Surrogate-model predictions

Calculations on I4/m Nb₅Te₄(100) deposited on R3̄m Bi₄Se₃(0001) with surrogate r2SCAN+rVV10 yield a work of separation of 0.28 J/m². Calculations on Fm3̄m Th(100) deposited on I4/mmm TiH₂(112) with surrogate r2SCAN+rVV10 yield a work of separation of 2.03 J/m². Calculations on Cmcm Hf₃AlN(001) deposited on Fm3̄m LaH₂(110) with surrogate r2SCAN+rVV10 yield a work of separation of 1.9 J/m². Calculations on Si₃N₄(0001) (β-silicon nitride type) covered by Ca(001) with surrogate r2SCAN+rVV10 (remark: this method failed its lab check) yield a work of separation of 2.24 J/m².